# Neural-network predictions for known or invented materials

[ML-r2SCAN] Sr3Cd7Ga4 (C2/m): room-temperature resistivity = 38 uOhm cm
[ML-r2SCAN with HSE06 band edges] NbB on GaN(0001) (remark: this method failed a lab check): Schottky barrier to the conduction band = 1.0 eV
[ML-r2SCAN, quasi-harmonic to first order] Ti5GeNi4 (Cm): r²SCAN orientation-averaged coefficient of linear thermal expansion at 300 K = 10 ppm/°C
[ML-r2SCAN] PtCo7Ge(111) slab (Cm, no. 8): surface energy per unit area = 2.0 J/m2
[ML-r2SCAN+rVV10] Pm-3m PrMg(110) deposited on P2_1/m HfSe3(001) (remark: this method failed a lab check): ideal work of separation = 2.2 J/m2
[ML-r2SCAN with HSE06 band edges] NiB contact on CdTe(001) (remark: this method failed a lab check): Schottky barrier to the conduction band = 0.4 eV
[ML-r2SCAN+rVV10 with HSE06 band edges] BaMgTe2 (Pnma), interstitial H, in the growth that favours it most (remark: further charges may be stable): defect formation energy E^f for a mid-gap Fermi level = 1.5 eV
[ML-r2SCAN with HSE06's shift] amorphous Al72Ir18La10 oxynitride with 48% N (remark: a learned potential made the glass; this method failed a lab check): estimated E_Tauc = 3.7 eV
[ML-HSE06] Re3Cr3LiSe8 (R3, no. 146): estimated VBM–CBM gap = 1.0 eV
[ML-r2SCAN with HSE06's shift] amorphous La-Ti-O (cation ratio La:Ti = 70:30) (remark: a learned potential made the glass; this method failed a lab check): estimated E_Tauc = 4.7 eV
[ML-r2SCAN] SnAu2CaGe (P4/nmm, no. 129): G-modulus = 19 GPa
[ML-r2SCAN+rVV10 with HSE06 band edges] AgInTeSe (Cc), Cu on Ag's site, in the growth that favours it most (remark: further charges may be stable): defect formation energy E^f for a mid-gap Fermi level = 0.1 eV
[ML-HSE06 with spin–orbit coupling] interface of GaP with AlGaP (Al content 93.75%) on a (001) GaAs substrate (remark: this method failed a lab check): conduction band offset (Al0.9375Ga0.0625P relative to GaP) = -0.3 eV
[ML-r2SCAN+rVV10 with HSE06 band edges] F-43m AlAs(110)/Ia-3 Pr2O3(110) stack (remark: 4f levels left out): valence band offset (AlAs relative to Pr2O3) = 2.8 eV
[ML-r2SCAN] Pd(331) slab: surface energy per unit area = 1.8 J/m2
[ML-r2SCAN] Y7In10CoGeAu4 (I-4, no. 82): plasma frequency = 2.1 eV
[ML-r2SCAN] CdCuPd4Ni4(221) slab (P4/mmm, no. 123): work function = 4.6 eV
[ML-r2SCAN] MgSe (P63/m), (10-11) surface: surface energy per unit area = 0.4 J/m2
[ML-r2SCAN+rVV10 with HSE06 band edges] AgMg(110) deposited on β-gallia-type Al2O3(100): Schottky barrier to the conduction band = 1.9 eV
[ML-r2SCAN with HSE06 band edges] hexagonal tungsten bronze-type AlF3, Hf replacing Al (remark: further charges may be stable): (0/+1) donor level above the valence band = 8.1 eV
[ML-r2SCAN] MgGa3Bi2Ir21Rh6 (I4/mmm): plasma frequency = 3.4 eV
[ML-r2SCAN] Y4Mg3Ir2 (Pbam): plasma frequency = 2.6 eV
[ML-r2SCAN] amorphous SiO2/HfO2 with a mixed-oxide dipole layer (50% Ag, 50% Bi) (remark: a learned potential made the glass; this method failed a lab check; the HfO2 is largely crystalline): Vt shift = -0.88 V
[ML-r2SCAN] WCa3O6 (R-3, no. 148): heat of formation = -3.1 eV per atom
[ML-r2SCAN+U] SnO5S(1-10) slab (P-1, no. 2): surface energy per unit area = 0.6 J/m2
[ML-PBEsol] Fe21Nb2B6 (Fm-3m, no. 225): G-modulus = 129 GPa
[ML-HSE06] Bi2Sr2O2S3(001) slab (C2/m, no. 12), from the bulk band edges: ionization energy = 5.3 eV
[ML-r2SCAN+rVV10] monolayer α-In2Se3 (octahedral In down) on NiSi2(111): rigid work of separation = 0.8 J/m2
[ML-r2SCAN] MgCa2BaSi2O8 (P-3m1, no. 164): G-modulus = 70 GPa
[ML-r2SCAN+rVV10] Li2Ag4Sn3Pb3I6Br12 (P-1): heat of formation = -0.8 eV per atom
[ML-r2SCAN+rVV10] PbI2 monolayer contacted by ZrSiSe: rigid work of separation = 0.2 J/m2
[ML-r2SCAN] WN2(10-12) slab (P6_3/mmc, no. 194), from the bulk band edges: ionization energy = 5.3 eV